At the ML-r²SCAN level, Na2Ba2O3 (space group P21/c) shows a hole mass of 3.7 m_e. According to ML-HSE06+SOC, the GaAs/MgTe0.0625S0.9375 interface (substrate: Ge(110)) (remark: this method failed a lab check) has a hole barrier from the first layer into the second of 1.88 eV. At the ML-HSE level, PuCO3 (space group R-3m) shows an electronic permittivity of 3.97. At the ML-r²SCAN level, Sr2CaAl2P4 (space group C2/m) shows a hole mass of 0.66 m_e. At the ML-r2SCAN+rVV10 with HSE06 band edges level, the point defect Va_Tm in KTmS2 (space group R-3m) (at the allowed chemical potentials that minimize its formation energy) (remark: further charges may be stable) shows a formation energy with Fermi level in mid gap of 2.56 eV. At the ML-r2SCAN+rVV10 with HSE06 band edges level, a Cr(110) coating on LaInO3(001) (orthorhombic perovskite type) shows an electron barrier of 0.64 eV. According to ML-r2SCAN+rVV10, the (0001) surface of Ba2ZnH6 (space group P-3m1) has an ionization potential of 3.55 eV. According to ML-r²SCAN, Ac4Dy2BiSe2S3 (space group P4mm) (remark: 4f levels left out) has an estimated band gap of 0.00 eV. At the ML-r2SCAN+rVV10 with HSE06 band edges level, Ti3C2Cl2/1L Bi2Se3 (remark: this method failed a lab check) shows an electron barrier of -0.62 eV. At the ML model of a dielectric-dependent hybrid+SOC level, the PbTi0.5Sn0.5O3/SrSnO3 interface (substrate: KTaO3(001)) (remark: this method failed a lab check) shows an electron barrier from the first layer into the second of -0.07 eV. At the ML-r2SCAN+U level, MnMo2S2(As2S7)2 (space group P21/c) (for T = 300 K) shows an isotopically pure lattice thermal conductivity of 1.50 W/(m K). According to ML-r2SCAN with HSE06 band edges, Si on Sb's site in BaBiSbO6 (space group P-31c) (remark: further charges may be stable) has a transition level above valence band (0/-1) of 1.91 eV. According to ML-r²SCAN, Sc4GaRe2Pd (space group Fm-3m) has a shear modulus of 50 GPa. According to ML-r²SCAN, Na3BaTa4O12 (space group Im-3) has a resistivity at 300 K of 26.1 μΩ cm. At the ML-PBEsol+U level, KBa7Fe2Te3Nb3O24 (space group R3m) shows a static dielectric constant of 54.5. According to ML-r2SCAN+U, the (01-15) surface of ScIn2VO6 (space group R3) (from the bulk band edges) has an ionization potential of 5.29 eV. At the ML-r²SCAN level, Ni55Y36Ti9 metallic glass (remark: a learned potential made the glass; the modulus is about 15% above a fully relaxed glass's) shows a Young's modulus of 63 GPa. According to ML-r2SCAN with HSE06's shift, amorphous 85SiO2-12MgO-3BaO (mol%) (remark: a learned potential made the glass; this method failed a lab check) has an estimated Tauc gap of 6.86 eV. According to ML-HSE06+SOC, the Ga0.4375In0.5625As/InP interface (substrate: GaSb(110)) (remark: this method failed a lab check) has an electron barrier from the first layer into the second of 0.36 eV. According to ML-r²SCAN, Ti2Pt3Cu4 (space group P-62m) has a bulk modulus of 198 GPa. At the ML-r2SCAN+rVV10 level, Pna21 CdP2(100) on R-3 CaSnF6(11-20), fit 2 (remark: this method failed a lab check) shows a work of separation of 0.45 J/m². At the ML-HSE level, amorphous 67.5SiO2-32.5Ta2O5 (mol%) (remark: a learned potential made the glass) shows an estimated gap with tail states of 5.08 eV. According to ML-r2SCAN+rVV10 with HSE06 band edges, a Sc3InN(111) [Pm-3m] contact on AlP(110) [F-43m] (remark: this method failed a lab check) has an electron barrier of 0.46 eV. At the ML-r2SCAN+rVV10 level, I4/mcm W5Si3(110) on Cmme Pb2OClF(001) (remark: this method failed a lab check) shows a work of separation of 1.23 J/m².